## C30H20Cd3N14In12 (No. 2)
ML-r2SCAN+rVV10 results
hole mass: 2.8 m_e